Estimated by a model fitted to DFT

With ML-estimated r2SCAN+rVV10, we obtain for I4/mmm Y2BiO2(103) on P4/mmm MnIr(110) a W_sep of 2.2 J m⁻². With ML-estimated r2SCAN+rVV10, we obtain for Ta(110) (Im-3m) deposited on Zr2InN(0001) (P6_3/mmc) a W_sep of 4.2 J m⁻². With ML-estimated r2SCAN+rVV10, we obtain for I4/mmm Gd2BiO2(001) on I4/mcm SrS2(100) (remark: this method failed a lab check: work of separation) a W_sep of 2.9 J m⁻². Calculations on Au(111) (Fm-3m) deposited on Sr2SnS4(010) (Ama2) with ML-estimated r2SCAN+rVV10 (remark: this method failed a lab check: work of separation) yield a W_sep of 0.6 J m⁻². With ML-estimated r2SCAN+rVV10, we obtain for CoAl(110) (Pm-3m) deposited on Sr2ZnN2(001) (I4/mmm) (remark: this method failed a lab check: work of separation) a W_sep of 0.9 J m⁻². Calculations on Ag2F(10-10) (P-3m1) deposited on Pt(110) (Fm-3m) with ML-estimated r2SCAN+rVV10 yield a W_sep of 2.1 J m⁻². Calculations on Fe3O4(111) (Fd-3m) deposited on LaPd3(111) (Pm-3m) with ML-estimated r2SCAN+rVV10 yield a W_sep of 2.9 J m⁻². With ML-estimated r2SCAN+rVV10, we obtain for C49-structured TiSi2(001) with a Tl(0001) overlayer (remark: this method has passed no lab check, and failed one on pairs that react) a W_sep of 1.2 J m⁻². Calculations on NbP(001) (I4_1md) deposited on YSi2(11-20) (P6/mmm) with ML-estimated r2SCAN+rVV10 yield a W_sep of 3.2 J m⁻². Calculations on SrAs(10-10) (P-62m) deposited on ZnCN2(110) (I-42d) with ML-estimated r2SCAN+rVV10 yield a W_sep of 0.9 J m⁻². Calculations on I41/a SrMoO4(001) on Pca21 CoAsS(010) with ML-estimated r2SCAN+rVV10 yield a W_sep of 1.1 J m⁻². Calculations on Nb3B2(110) (P4/mbm) deposited on Lu2SiO5(20-1) (C2/c) with ML-estimated r2SCAN+rVV10 (remark: this method failed a lab check: work of separation) yield a W_sep of 1.8 J m⁻². Calculations on Zr2Ni(211) (I4/mcm) deposited on LaSb(100) (Fm-3m) with ML-estimated r2SCAN+rVV10 yield a W_sep of 1.9 J m⁻². Calculations on GeS(001) (Pnma) deposited on Ba2ZrS4(001) (I4/mmm) with ML-estimated r2SCAN+rVV10 yield a W_sep of 0.5 J m⁻². Calculations on Ti(10-10) (P6_3/mmc) deposited on RbTmS2(10-11) (R-3m) with ML-estimated r2SCAN+rVV10 (remark: this method failed a lab check: work of separation) yield a W_sep of 1.5 J m⁻². With ML-estimated r2SCAN+rVV10, we obtain for SrSn(010) (Cmcm) deposited on TiGe2(010) (Fddd) a W_sep of 1 J m⁻². With ML-estimated r2SCAN+rVV10, we obtain for ZrGe2(001) (Cmcm) deposited on Au(110) (Fm-3m) a W_sep of 2.2 J m⁻². Calculations on MgTe2(110) (Pa-3) deposited on AlF3(10-14) (R-3c) with ML-estimated r2SCAN+rVV10 yield a W_sep of 0.8 J m⁻². With ML-estimated r2SCAN+rVV10, we obtain for Immm V3B4(110) on P42/mnm CrO2(110) a W_sep of 3.3 J m⁻². With ML-estimated r2SCAN+rVV10, we obtain for TaSi2(10-10) (P6_422) deposited on YPtSb(110) (F-43m) (remark: this method failed a lab check: work of separation) a W_sep of 2.8 J m⁻². Calculations on I4/mcm Ta2Si(211) on Cmcm ZrSi(010) with ML-estimated r2SCAN+rVV10 yield a W_sep of 3.4 J m⁻². With ML-estimated r2SCAN+rVV10, we obtain for NiAl(110) (Pm-3m) deposited on Ac(111) (Fm-3m) a W_sep of 2.3 J m⁻². Calculations on Cr3C(001) (Pnma) deposited on TiSi2(010) (Cmcm) with ML-estimated r2SCAN+rVV10 yield a W_sep of 5 J m⁻². With ML-estimated r2SCAN+rVV10, we obtain for Cu2SnS3(010) (Cc) deposited on Cu2ZnGeS4(110) (I-42m) a W_sep of 0.9 J m⁻². With ML-estimated r2SCAN+rVV10, we obtain for P63mc Ru7B3(0001) on Fm-3m Ar(111) (remark: this method failed a lab check: work of separation) a W_sep of 0.2 J m⁻². With ML-estimated r2SCAN+rVV10, we obtain for Fd-3m Si(111) on R-3m TlErS2(0001) a W_sep of 0.7 J m⁻². Calculations on Co2MnSi(111) (Fm-3m) deposited on TiSi2(021) (Cmcm) with ML-estimated r2SCAN+rVV10 yield a W_sep of 4.4 J m⁻². With ML-estimated r2SCAN+rVV10, we obtain for Fm-3m InTe(100) on Immm CsO(010) (remark: this method failed a lab check: work of separation) a W_sep of 0.5 J m⁻². With ML-estimated r2SCAN+rVV10, we obtain for YTaO4(010) with a Sb(0001) overlayer (remark: this method failed a lab check: a work of adhesion's change between two substrates) a W_sep of 0.3 J m⁻². Calculations on P42/mnm IrO2(100) on P63/mmc Zn(0001) with ML-estimated r2SCAN+rVV10 yield a W_sep of 2.4 J m⁻². Calculations on SnF3(100) (Fm-3m) deposited on CuGaO2(01-12) (R-3m) with ML-estimated r2SCAN+rVV10 yield a W_sep of 0.7 J m⁻². Calculations on P6/mmm LaZn5(11-21) on Cmcm V2B3(010) with ML-estimated r2SCAN+rVV10 yield a W_sep of 3.5 J m⁻².